Machine-learning estimates, not calculations

Be(0001) coating on WO2(100); ML-r²SCAN+rVV10 (remark: this method has passed no lab check, and failed one on pairs that react); work of separation: 1.65 J/m²
I4/mmm La2BiO2(101) on a P6_3/mmc Nb2GaC(0001) substrate; ML-r²SCAN+rVV10; work of separation: 2.38 J/m²
P6_3/mmc SrCuAs(0001) on a P6_3mc CdS(11-20) substrate; ML-r²SCAN+rVV10; work of separation: 1.39 J/m²
I4_1md NbAs(001) on a R-3m CdCN2(11-20) substrate; ML-r²SCAN+rVV10 (remark: this method failed a lab check: work of separation); work of separation: 2.25 J/m²
P-3m1 MgAl2C2(0001) on a Fm-3m K2SnCl6(100) substrate; ML-r²SCAN+rVV10; work of separation: 0.28 J/m²
P63/mmc Tc(10-10) on P3121 GaPO4(10-10); ML-r²SCAN+rVV10 (remark: this method failed a lab check: work of separation); work of separation: 1.4 J/m²
P4/nmm AgLaOS(001) on Pm-3m BaSnO3(110); ML-r²SCAN+rVV10; work of separation: 1.01 J/m²
Im-3m Li(100) on an Im-3m Na(111) substrate; ML-r²SCAN+rVV10; work of separation: 0.6 J/m²